Estimates, from a fitted model

Columns: ML-estimated band gap E_g [electronvolts]; ML-estimated melting point [kelvins]
Er0.04Bi1.96WO6: 2.9, 1300
InSb0.98N0.02: 0.13, 790
K2NbAg0.75Cu0.25Te4: 1.4, 950
EuRb2GeSe5: 1.5, 1100
CsKPr2Se4: 2.8, 1600
Hg3O0.2Te1.8Cl2: 2.5, 710
Pr2Ge2IO9: 4.2, 1600
Yb0.4Ca0.6Mg2Bi2: 0.14, 1100
Li2CoGe3S8: 2.4, 990
Br4Hf: 4.0, 680
K3Te4Ag2F23: 3.4, 560
Cu0.5GePb1.575Sn0.175Te4: 0.38, 860
Rb0.64Na7.36TiP4: 1.2, 1000
SrMg0.05Hg0.95SnS4: 2.6, 1200
ReCs2H9: 5.1, 580
TiV1.7Sb0.3S6: 0.50, 1200